Formula  Method  Remark  Separation work [J m-2]
palmierite-type Ba₃P₂O₈ (0001) with a cubic LaZn (110) overlayer  ML-r2SCAN+rVV10  this method failed a lab check  0.63
P-6m2 WC(11-20) on R-3c AlF3(0001), fit 2  ML-r2SCAN+rVV10  this method failed a lab check  1.21
fcc Cu (100) with a tetragonal CuGaSe₂ (110) overlayer  ML-r2SCAN+rVV10  this method failed a lab check  1.53
cubic BAs (110) with a cubic V₃Sn (110) overlayer  ML-r2SCAN+rVV10  this method failed a lab check  4.14